Surrogate-model predictions

ML-HSE06 gives Ta on the Hf site complexed with Na on the Hf site in monoclinic hafnium oxide (remark: shallow levels aren't counted) a (-3/-2) level relative to the valence band maximum of 5.26 eV.
estimated HSE06 predicts that S migration by the interstitial mechanism in SiC (P63mc) (4H, charge -2) has a migration barrier of 1.61 eV.
ML-estimated HSE06 gives Fe on Ga's site next to Y on Ga's site in wurtzite GaN (P63mc) (remark: shallow levels aren't counted) a (-1/0) level relative to the valence band maximum of 2.7 eV.
ML-predicted r²SCAN gives interstitial Hf (Hf_i) diffusion in tetragonal zirconia (P42/nmc) (doubly positive) a migration barrier of 2.17 eV.